Approximate values from a learned model (not simulated directly)

When an a-Ba0.7Y0.3O1.15/gallium nitride stack is calculated with ML-r2SCAN with hybrid band edges (remark: a learned potential made the glass; this method failed a lab check), the electron barrier is 1.0 eV.

We ran ML-r2SCAN with hybrid band edges on amorphous Sm1O1.09N0.27 on GaN (remark: a learned potential made the glass; this method failed a lab check; 4f levels left out) and found that its electron barrier is 0.8 eV.

When an a-InN/1L molybdenum disulfide stack is calculated with ML-r2SCAN with hybrid band edges (remark: a learned potential made the glass; this method failed a lab check), the electron barrier is -0.5 eV.

We ran ML-r2SCAN with hybrid band edges on an a-Lu0.6Si0.4O1.7/gallium nitride stack (remark: a learned potential made the glass; this method failed a lab check) and found that its electron barrier is 2.5 eV.

When an a-Mg0.7Si0.3O0.95N0.24/gallium nitride stack is calculated with ML-r2SCAN with hybrid band edges (remark: a learned potential made the glass; this method failed a lab check), the electron barrier is 1.7 eV.

When amorphous Hf0.8Sr0.2O1.8 on monolayer MoS2 is calculated with ML-r2SCAN with hybrid band edges (remark: a learned potential made the glass; this method failed a lab check), the electron barrier is 3.1 eV.

We ran ML-r2SCAN with hybrid band edges on an a-Sc0.9Y0.1O1.5/silicon stack (remark: a learned potential made the glass; this method failed a lab check) and found that its electron barrier is 1.6 eV.

We ran ML-r2SCAN with hybrid band edges on an a-Ga0.8Lu0.2O1.5/InGaP2 stack (remark: a learned potential made the glass; this method failed a lab check) and found that its electron barrier is 0.3 eV.

We ran ML-r2SCAN with hybrid band edges on an a-Al2O3/Ge7Sn stack (remark: a learned potential made the glass; this method failed a lab check) and found that its electron barrier is 3.1 eV.

When an a-In0.7Si0.3O1.65/4H-SiC stack is calculated with ML-r2SCAN with hybrid band edges (remark: a learned potential made the glass; this method failed a lab check), the electron barrier is -1.5 eV.

When an a-Tb0.6In0.4O1.5/indium phosphide stack is calculated with ML-r2SCAN with hybrid band edges (remark: a learned potential made the glass; this method failed a lab check; 4f levels left out), the electron barrier is 0.9 eV.

We ran ML-r2SCAN with hybrid band edges on an a-P0.8Lu0.2O2.3/1L tungsten diselenide stack (remark: a learned potential made the glass; this method failed a lab check) and found that its electron barrier is 2.2 eV.